Estimates, from a fitted model

Columns: ML-estimated Debye temperature [K]; ML-estimated formation enthalpy [eV/atom]; ML-estimated bulk modulus B [gigapascals]; ML-estimated point of fusion [K]
Re7Rh3: 431 -0.17 330 2648
CaHgTi: 227 -0.29 58 1180
K2PtIn2: 172 -0.39 27 920
InNi3Nb: 293 -0.25 170 1443
Ba0.89Bi0.4P11.6Ir4: 375 -0.73 160 1791
CSi0.55Ge0.45: 882 -0.13 210 2268
cubic SrRu2 (space group #227): 216 0.12 120 1529
Gd0.8Tb0.2Ag2: 206 -0.26 73 1275
PrRhGe2: 276 -0.9 110 1651
Co2SnAs (space group Fm-3m): 302 -0.16 130 1214
As3Pd: 283 -0.23 100 960
YMnPd4: 289 -0.67 140 1624
BiPdO: 209 -0.76 120 1187
CrAs2: 431 -0.22 120 1324
TaIr2: 328 -0.60 320 2714
LaRh2Si2N: 381 -1.0 170 1877
Y26In9Fe8: 253 -0.37 62 1240
ZrNbFeN3: 565 -1.2 250 2088
CaMg2Y2N4: 547 -1.4 120 1908
HoGa4Co: 349 -0.50 100 1247
Er2NiAs1.92Bi0.08: 288 -1.3 100 1901
Te2AgS: 150 -0.05 32 701
Bi1.69Pb0.31Ru: 164 0.03 79 1004
Ce3Pd20N6: 247 -0.41 170 1443